Estimated by a model fitted to DFT

Calculations on the Re_Hf-Be_i complex in monoclinic HfO2 (P21/c) with estimated HSE06 yield an energy released by the reaction Re_Hf(0) + Be_i(+2) → Re_Hf–Be_i(+2) of 0.3 eV.